Formula & Symmetry & Functional & Hole Fröhlich coupling constant \\
\hline
NdIn₃S₆ (neodymium indium sulfide) & P2₁/m & ML-r²SCAN & 1.94 \\
Cd$_{2}$OsS$_{6}$N$_{6}$ & P$\bar{3}$1m, No. 162 & ML-r²SCAN & 2.29 \\
calcium gallium aluminum sulfide (CaGaAlS$_{4}$) & P4/nbm, No. 125 & ML-r²SCAN+rVV10 and r²SCAN & 2.00 \\
Bi$_{2}$ErS$_{4}$Br & P4/mmm, No. 123 & ML-r²SCAN & 1.68 \\